A fitted model's guesses for materials that may not exist:

* BiYO3 (space group R3c, No. 161), at a temperature of 300 K: ML-r²SCAN κ_L (isotopically pure) 3.21 W/m·K
* Sc2Nb3In2 (space group Cmmm, No. 65), (Nb_Sc + Sc_Nb) defect complex, charge: 0: ML-r²SCAN energy required to interchange two atoms on nearby lattice sites 0.50 eV
* InSe (space group Pnnm, No. 58), C-for-Se substitution (CSe): an ML model of the study of a defect (r²SCAN, against HSE06's band edges) (remark: further charges may be stable) defect formation energy for a midgap Fermi level, minimized over the allowed atomic chemical potentials 3.58 eV
* SrCaZn2F8 (space group I-4): ML-r²SCAN (remark: without LO-TO splitting) highest-frequency Γ mode without LO–TO splitting 472 cm⁻¹
* La4IrIn (space group F-43m, No. 216): ML-r²SCAN bulk elastic modulus 51.4 GPa
* CrMo2N6H6 (space group P63/mcm, No. 193), Mo-on-N antisite (MoN): ML-r²SCAN with HSE06 band edges (remark: further charges may be stable) (+/0) donor level above the valence band 1.25 eV
* Tb2PdGe2P3 (space group P63/mmc, No. 194): ML-r²SCAN (remark: 4f levels left out) predicted E_g 0.00 eV
* Fr2NbOF5 (space group I4mm, No. 107), (102) facet: ML-r²SCAN γ_surf 0.17 J m⁻²
* SrInCu2O4 (space group C2/m, No. 12): ML-r²SCAN+U predicted E_g 1.09 eV
* Sr2BiCuO6 (space group C2/m): ML-r²SCAN (remark: without LO-TO splitting) highest-frequency Γ mode without LO–TO splitting 661 cm⁻¹
* AuThN (space group P4/nmm, No. 129): ML-HSE predicted E_g 0.00 eV
* Ca3Si3BiSb4 (space group Pmmm): ML-r²SCAN+rVV10 Drude plasma frequency 5.14 eV
* CeWO5 (space group C2/c, No. 15), (001) facet: ML-r²SCAN γ_surf 0.55 J m⁻²
* BaBOF3 (space group P21/c, No. 14): ML-r²SCAN (remark: without LO-TO splitting) highest-frequency Γ mode without LO–TO splitting 1218 cm⁻¹
* amorphous Ta78Ba22 oxide: ML-r²SCAN+rVV10 (remark: a learned potential made the glass) per-atom formation energy -3.14 eV/atom
* silver niobate/potassium tantalate heterostructure, coherently strained to (001)-oriented Sr0.5Ca0.5HfO3: an ML model of a dielectric-dependent hybrid + SOC (remark: this method failed a lab check) E_v(AgNbO3) - E_v(KTaO3) 0.75 eV